MoK₄O₅ (P1̄) by ML-HSE06 => predicted band-gap energy 4.1 eV